Estimates, from a fitted model

# ML-estimated volume modulus [GPa]; ML-estimated highest optical phonon frequency [cm-1]
Li3IrH6: 37.9 1808
Ga1 Mo3 Rh2: 252 270
Ca3Bi0.86Pb0.14N: 61 327
OsRh4: 289 229
V$_{0.79}$Mo$_{0.21}$: 184 278
sulfur(IV) chloride (SCl$_{4}$): 7.4 533
Ir$_{0.2}$Ru$_{0.8}$: 321 241
KFe4Sn3Sb9: 73 230